# Surrogate-model predictions for possibly hypothetical materials (not simulated directly)

With ML-RPBE, we obtain for Rh2 Sn3 Y3 (001) in Cmcm an energy of adsorption of CO (GGA-RPBE) of -1.58 eV.

Calculations on N8 Nb7 (212) in P-1 with ML-RPBE yield a RPBE adsorption energy of H of -0.07 eV.

Calculations on Ag1 Hf1 Si1 (210) in Pnma with an ML model of the study of adsorption in HSE06+D4 (starting from r2SCAN's structures) yield an adsorption energy of oxygen from HSE06 with the D4 dispersion correction of -1.92 eV.

Calculations on Bi2 La1 Pd2 (011) in P2_1/m with ML-DFT-r2SCAN yield a r2SCAN-calculated oxygen adsorption energy ΔE_O of -0.95 eV.

With ML-RPBE, we obtain for Co1 Ni4 Pd6 Ta1 Zn1 (112) in I-4m2 a RPBE adsorption energy of H of -0.47 eV.

With ML-DFT-r2SCAN, we obtain for the (301) surface of Mg4Ag2In5 in P2/m a r²SCAN adsorption energy of CH3 of 0.65 eV.

With an ML model of the study of adsorption in HSE06+D4 (starting from r2SCAN+rVV10's structures), we obtain for the (10-10) surface of Sc3TeI7 in P63mc an adsorption energy of hydrogen from HSE06 with the D4 dispersion correction of 0.73 eV.

With ML-RPBE, we obtain for Pd2 Sc3 (10-11) in R-3 an energy of adsorption of CO (GGA-RPBE) of -2.54 eV.

With ML-RPBE, we obtain for Mg4 O7 Sm1 Sr1 (001) in C2/m an energy of adsorption of CO (GGA-RPBE) of -0.84 eV.

Calculations on the (11-20) surface of Ru2RhSn in P63/mmc with ML-RPBE yield a RPBE adsorption energy of H of -0.50 eV.

Calculations on Al1 Ir4 Mg1 Zn2 (001) in I4/mmm with ML-DFT-r2SCAN yield a r2SCAN-calculated sulfur adsorption energy ΔE_S of -2.46 eV.

Calculations on As2 Fe3 Ni4 V2 (100) in Pnma with an ML model of the study of adsorption in HSE06+D4 (starting from r2SCAN's structures) yield an adsorption energy of fluorine from HSE06 with the D4 dispersion correction of -1.54 eV.

Calculations on the (10-13) surface of HoZr8Sc3B24 in P6/mmm with an ML model of the study of adsorption in HSE06 (starting from r2SCAN's structures) yield a hybrid-DFT (HSE06) adsorption energy for *O of -2.49 eV.

Calculations on a (110)-oriented surface of platinum dioxide (PtO2) in I4/m with ML-DFT-r2SCAN yield a r2SCAN-calculated chlorine adsorption energy ΔE_Cl of -0.10 eV.

Calculations on Mo2 Ta2 W3 (01-18) in R-3m with ML-RPBE yield an energy of adsorption of OH (GGA-RPBE) of -1.39 eV.

Calculations on Al1 In3 N4 Ti3 Zr9 (100) in Pm-3m with ML-DFT-r2SCAN yield a r2SCAN-calculated chlorine adsorption energy ΔE_Cl of -2.88 eV.

Calculations on Co2 Ge1 Zn3 (010) in Fmmm with ML-RPBE yield a RPBE adsorption energy of H of -0.29 eV.

Calculations on Cu1 Pd1 Sn1 (130) in Cmcm with an ML model of the study of adsorption in HSE06+D4 (starting from r2SCAN's structures) yield an adsorption energy of carbon from HSE06 with the D4 dispersion correction of 4.04 eV.

Calculations on the (010) surface of AlGeBi in Cc with ML-DFT-r2SCAN yield a r2SCAN-calculated hydrogen adsorption energy ΔE_H of -0.11 eV.

With ML-RPBE, we obtain for Ir1 Ni3 (111) in P4_2/mnm a RPBE adsorption energy of S of -1.73 eV.

With ML-DFT-r2SCAN, we obtain for Bi1 Ca3 N1 (110) in Cmmm a r²SCAN adsorption energy of CH3 of 0.39 eV.

With ML-RPBE, we obtain for Pt6 Rh1 Sc1 (111) in Fm-3m an energy of adsorption of CO (GGA-RPBE) of -1.83 eV.

Calculations on Rh2 Si1 V1 (110) in Fm-3m with an ML model of the study of adsorption in HSE06+D4 (starting from r2SCAN+rVV10's structures) yield an adsorption energy of sulfur from HSE06 with the D4 dispersion correction of -2.62 eV.

With an ML model of the study of adsorption in HSE06 (starting from r2SCAN's structures), we obtain for Fe1 Hf2 Ir1 (211) in Fm-3m an E_ads of OH (HSE06) of -2.10 eV.